{"formula": "Ga5Ge2Bi", "sg": "Pm", "xc": "ML-DFT-r2SCAN", "phonon-limited resistivity at 300 K [μΩ cm]": 31}
{"formula": "magnesium selenide/In0.75Al0.0625Ga0.1875As interface on GaAs0.5P0.5(110)", "xc": "ML-HSE06 + spin-orbit coupling", "remark": "this method failed a lab check", "hole barrier from the first layer into the second [eV]": -2.0}
{"formula": "(TiO2)0.732(Ta2O5)0.22(GeO2)0.049 glass", "xc": "ML-r2SCAN+rVV10", "remark": "a learned potential made the glass", "density [g/cm³]": 5.6}
{"formula": "lanthanum monoselenide on a diamond(111) substrate", "xc": "ML-r2SCAN with HSE06 band edges", "remark": "this method failed a lab check", "electron barrier [eV]": 3.9}